Machine-learning estimates for materials that may not exist.

Calculations on tetragonal Eu2 H6 P1 Rh2 V1 (I4$_{1}$22, #98) with ML-r2SCAN yield a predicted band gap of 0.00 eV.